Wherever a method is named below, the value is a machine-learned estimate of what it would give, not a calculation or measurement. Some random noise has been added.

The estimated r2SCAN number for the dopant segregation energy of an interstitial vanadium atom at the amorphous SiO2/Si(001) interface (remark: an idealized interface; a learned potential made the glass) is 0.2 eV.
With estimated r2SCAN, the dopant segregation energy (best interface site relative to the semiconductor interior, negative if the interface is preferred) for the Fe interstitial at the junction of Sc2Pt and Si(110) (remark: an idealized interface) is -1.8 eV.
Question: For Au(001) in contact with NaCl(110) (rock salt structure) across an interface containing 8.4 atoms of Cl per square nanometre (remark: this method failed a lab check: a work of adhesion's change between two substrates), what is the work of separation after relaxation in estimated r2SCAN+rVV10? Answer: 0.2 J/m2.
The pair dissociation energy (energy needed to split the neutral pair into isolated neutral defects) obtained with estimated HSE06 for substitutional W on the In site in the first coordination shell of Se substituting for P in zinc-blende InP is 0.00 eV.
